Rb$_2$PbPuCl$_8$ in P$\bar{1}$, #2
functional: ML-r2SCAN+rVV10
enthalpy of formation: -2.03 eV/atom

Sr$_3$V$_6$Pt$_{15}$C$_{11}$ in P$\bar{3}$, #147
functional: ML-r2SCAN
enthalpy of formation: -0.40 eV/atom

CaIrSi$_2$ in Cmcm, #63
functional: ML-r2SCAN
enthalpy of formation: -0.78 eV/atom

Ca$_2$PtGa$_3$ in Cm, #8
functional: ML-r2SCAN
enthalpy of formation: -0.77 eV/atom